Learned estimates of DFT results for known or invented materials

C<sub>20</sub>H<sub>25</sub>NO<sub>5</sub> (P1, No. 1) was studied in ML-r2SCAN+rVV10 shifted to the HSE06 gap, where its optical absorption coefficient for vertical transitions at a wavelength of 589 nm equals 0.0 per μm.